* tetragonal copper magnesium gallium selenide (CuMg<sub>2</sub>GaSe<sub>4</sub>) (space group I-4, no. 82): ML-DFT (r2SCAN) estimated least direct gap with spin-orbit coupling 1.34 eV
* monoclinic GeH<sub>2</sub>F<sub>2</sub> (space group C2/m, no. 12): ML-hybrid DFT (HSE06) estimated least direct gap with spin-orbit coupling 5.91 eV
* hexagonal Y<sub>2</sub>Si<sub>3</sub>O<sub>9</sub> (space group P6<sub>3</sub>/mcm, no. 193): ML-hybrid DFT (HSE06) estimated least direct gap with spin-orbit coupling 6.47 eV
* triclinic strontium hexafluorophosphate (space group P1, no. 1): ML-hybrid DFT (HSE06) estimated least direct gap with spin-orbit coupling 9.07 eV
* tetragonal Sr<sub>4</sub>Ca<sub>3</sub>In<sub>2</sub>Ag<sub>6</sub>As<sub>8</sub> (space group P-42c, no. 112): ML-DFT (r2SCAN) estimated least direct gap with spin-orbit coupling 0.32 eV
* KLa2AgS4 (space group Cmcm): ML-hybrid DFT (HSE06) estimated least direct gap with spin-orbit coupling 2.48 eV
* cubic RaSrMgWO<sub>6</sub> (space group F-43m, no. 216): ML-DFT (r2SCAN) estimated least direct gap with spin-orbit coupling 3.30 eV
* monoclinic lithium lanthanum indium telluride (Li<sub>2</sub>LaInTe<sub>4</sub>) (space group P2/m, no. 10): ML-hybrid DFT (HSE06) estimated least direct gap with spin-orbit coupling 0.64 eV
* rhombohedral Mg<sub>3</sub>Mn<sub>15</sub>Al<sub>4</sub>Zn<sub>2</sub>Se<sub>26</sub> (space group R3, no. 146): ML-DFT (r2SCAN) estimated least direct gap with spin-orbit coupling 1.71 eV
* monoclinic InPPtSeS<sub>3</sub> (space group C2, no. 5): ML-r2SCAN+rVV10 estimated least direct gap with spin-orbit coupling 1.41 eV
* tetragonal BaGe<sub>2</sub>As<sub>2</sub> (space group P4<sub>2</sub>mc, no. 105): ML-GW (G0W0 from r2SCAN) estimated least direct gap with spin-orbit coupling 0.99 eV
* monoclinic sodium lead rhodium oxide (Na<sub>2</sub>PbRh<sub>2</sub>O<sub>6</sub>) (space group C2/m, no. 12): ML-hybrid DFT (HSE06) estimated least direct gap with spin-orbit coupling 2.62 eV